formula & space group & system & method & remark & result \\
\hline
NiP$_2$TeO$_8$ & P$\bar{1}$ & - & ML-r2SCAN+U & - & VB1–VB2 splitting in the spin channel of the VBM 0.065 eV \\
HeAs$_2$O$_3$ & Fd$\bar{3}$m & at 300 K & ML-r²SCAN & - & frequency at 50% cumulative lattice thermal conductivity 34.3 1/cm \\
La$_2$ZnAl$_2$ & P4/mmm & - & ML-r²SCAN & - & ħω of the lowest plasmon 12.3 eV \\
TaMnIrRu & F$\bar{4}$3m & - & ML-r²SCAN & - & interband contribution to ε$_2$ at 1 eV 30.6 \\
AlGa$_3$Sb$_4$ & P$\bar{4}$3m & Sb$_\text{i}$, in the growth that favours it most & ML-r2SCAN with HSE06 band edges & further charges may be stable & E$_f$(q = -1, E$_F$ = E$_{VBM}$) 4.19 eV \\
YZnO$_4$ & I4$_1$/amd & - & ML-r2SCAN+U & - & single-crystal elastic constant C13 92 GPa \\
YLaOSe$_2$ & P4/nmm & - & ML-r2SCAN+rVV10 shifted to the HSE06 gap & - & direct absorption edge (α = 10 μm⁻¹) 3.18 eV \\
AcPbHgO$_2$Cl$_2$ & Cm & - & ML-r2SCAN shifted to the HSE06 gap & - & refractive index extrapolated to infinite wavelength 2.15 \\
La$_5$MgFe$_4$Ni$_3$O$_{20}$ & P1 & - & ML-r2SCAN+U & - & spin polarization at E$_F$ 100 % \\
SrPdOGe$_2$ & I$\bar{4}$m2 & - & ML-r²SCAN & - & interband contribution to ε$_2$ at 2 eV 8.5 \\
Cu$_3$ScAl$_3$ & R$\bar{3}$m & - & ML-r²SCAN & - & log-log slope of magnetic moment versus volume 0.53 \\
Mg$_2$CdZn$_2$Te$_5$ & C222$_1$ & - & ML-r2SCAN+rVV10 and r2SCAN & - & total infrared intensity 1817 km/mol \\